Estimates for ideal, clean interfaces

1. cubic LaMg₂(111)/orthorhombic PtSi(100): surrogate r2SCAN+rVV10 work per unit area to separate the interface into two free surfaces 3.2 J m-2
2. P63/mmc NbSe2(0001) on P42/mnm GeO2(110): surrogate r2SCAN+rVV10 (remark: this method failed a lab check: work of separation) work per unit area to separate the interface into two free surfaces 0.3 J m-2